Rough figures, taken from calculations and perturbed at random

crystal & space group & case & method & remark & binding energy for neutral defects (isolated defects minus complex) [eV] \\
\hline
monoclinic O$_{2}$Zr & P2$_{1}$/c, #14 & pair made of an Al atom occupying a Zr lattice site and a N atom occupying an O lattice site & approximate hybrid DFT (HSE06) & the host may rearrange around Al_Zr–N_O(0) & 2.69 \\